# Machine-learning estimates for possibly hypothetical materials (not simulated directly)

C2/m NbAs2(20-1) on Pm-3m YbIn(110)
functional: ML-r2SCAN+rVV10
remark: this method failed a lab check
separation work: 2.1 J/m2

Hf(0001) (P6₃/mmc) grown on InGaP₂(112) (P4̄m2) [zincblende (110)]
functional: ML-r2SCAN+rVV10
remark: this method failed a lab check
separation work: 2.9 J/m2

MgPd(110) (Pm3̄m) grown on GaN(101̄0) (P6₃mc)
functional: ML-r2SCAN+rVV10
remark: this method failed a lab check
separation work: 2.0 J/m2

Mg₂Si(110) (Fm3̄m) grown on CuPN₂(100) (I4̄2d)
functional: ML-r2SCAN+rVV10
remark: this method failed a lab check
separation work: 2.3 J/m2

Sr(101̄1) (P6₃/mmc) grown on SrSn(010) (Cmcm)
functional: ML-r2SCAN+rVV10
remark: this method failed a lab check
separation work: 0.7 J/m2

SrZrO₃(100) (Pm3̄m) grown on C(111) (Fd3̄m)
functional: ML-r2SCAN+rVV10
remark: this method failed a lab check
separation work: 2.8 J/m2

PbI₂(0001) (P6₃mc) grown on Rh₂P(111) (Fm3̄m)
functional: ML-r2SCAN+rVV10
remark: this method failed a lab check
separation work: 0.6 J/m2

Fm-3m Cu(110) on Fm-3m HfB12(110)
functional: ML-r2SCAN+rVV10
remark: this method failed a lab check
separation work: 3.5 J/m2